# A fitted model's guesses for possibly hypothetical materials

- SrSiO3(001) surface (space group P2_1/m, No. 11): ML-r2SCAN+rVV10 E_surf 0.73 J/m^2
- Mg2PbSiP4(112) surface (space group I-4, No. 82): ML-r2SCAN meta-GGA E_surf 0.79 J/m^2
- Ba3AuTeO6F (space group P21/m), (001) surface: ML-r2SCAN meta-GGA E_surf 0.42 J/m^2
- Hf2AlSi(120) surface (space group Amm2, No. 38): ML-r2SCAN meta-GGA E_surf 1.93 J/m^2
- RbNaHfTeO6(11-20) surface (space group R3, No. 146): ML-r2SCAN+rVV10 E_surf 1.40 J/m^2
- Ba6V15Ge6B7(11-2) surface (space group Cm, No. 8): ML-r2SCAN meta-GGA E_surf 0.95 J/m^2
- Hf2RhS (space group P4/nmm), (001) surface: ML-r2SCAN meta-GGA E_surf 0.24 J/m^2
- Zr6BCl14(111) surface (space group Cmce, No. 64): ML-r2SCAN meta-GGA E_surf 0.17 J/m^2